Machine-learning estimates, not calculations

| Compound | Method | Remark | Result |
|---|---|---|---|
| Au(100) (Fm-3m) grown on CaZn2As2(10-11) (P-3m1) | ML-estimated r2SCAN+rVV10 | this method failed a lab check: work of separation | work per unit area to separate the interface into two free surfaces 1.27 J m-2 |
| V2AlC(0001) (P63/mmc) grown on YCu5(0001) (P6/mmm) | ML-estimated r2SCAN+rVV10 | - | work per unit area to separate the interface into two free surfaces 4.55 J m-2 |
| Nb3Ge(111) (Pm-3n) grown on IrGe4(0001) (P3121) | ML-estimated r2SCAN+rVV10 | - | work per unit area to separate the interface into two free surfaces 3.75 J m-2 |
| I4/mmm Y2BiO2(001) on Pm-3m MgAg(110) | ML-estimated r2SCAN+rVV10 | - | work per unit area to separate the interface into two free surfaces 1.86 J m-2 |
| CuAu(101) bonded to Ta-terminated TaN(10−11) (tungsten carbide type) | ML-estimated r2SCAN+rVV10 | this method has passed no lab check, and failed one on pairs that react | reversible work per unit area to separate the interface into two free surfaces 3.51 J m-2 |
| Ti2GaC(0001) (P63/mmc) grown on ThN(100) (Fm-3m) | ML-estimated r2SCAN+rVV10 | - | work per unit area to separate the interface into two free surfaces 2.39 J m-2 |
| R-3m Bi(0001) on P6/mmm LaCu2(10-11) | ML-estimated r2SCAN+rVV10 | - | work per unit area to separate the interface into two free surfaces 1.42 J m-2 |
| Cr(111) (Im-3m) grown on Cu(100) (Fm-3m) | ML-estimated r2SCAN+rVV10 | - | work per unit area to separate the interface into two free surfaces 3.2 J m-2 |
| PtCoO2(0001) (R-3m) grown on SrO2(001) (I4/mmm) | ML-estimated r2SCAN+rVV10 | this method failed a lab check: work of separation | work per unit area to separate the interface into two free surfaces 2.95 J m-2 |
| Ga(010) bonded to Mg-terminated cubic perovskite-type KMgF3(001) | ML-estimated r2SCAN+rVV10 | this method failed a lab check: a work of adhesion's change between two substrates | reversible work per unit area to separate the interface into two free surfaces 0.3 J m-2 |
| CuAu(110) (P4/mmm) grown on Bi2Se3(0001) (R-3m) | ML-estimated r2SCAN+rVV10 | this method failed a lab check: work of separation | work per unit area to separate the interface into two free surfaces 0.9 J m-2 |
| InVO4(010) (Cmcm) grown on Bi2O2Se(112) (I4/mmm) | ML-estimated r2SCAN+rVV10 | - | work per unit area to separate the interface into two free surfaces 1.11 J m-2 |
| I4/m Zr5Te4(110) on P4/nmm BaHCl(101) | ML-estimated r2SCAN+rVV10 | this method failed a lab check: work of separation | work per unit area to separate the interface into two free surfaces 0.55 J m-2 |
| K(110) on Sn-ended Ti2SnC(0001) (211 MAX structure) | ML-estimated r2SCAN+rVV10 | this method has passed no lab check, and failed one on pairs that react | reversible work per unit area to separate the interface into two free surfaces 1.32 J m-2 |
| RuAl(110) bonded to MnP-type NiGe(210) | ML-estimated r2SCAN+rVV10 | this method has passed no lab check, and failed one on pairs that react | reversible work per unit area to separate the interface into two free surfaces 3.2 J m-2 |
| WTe2(001) (Pmn21) grown on Nb3B2(110) (P4/mbm) | ML-estimated r2SCAN+rVV10 | - | work per unit area to separate the interface into two free surfaces 1.75 J m-2 |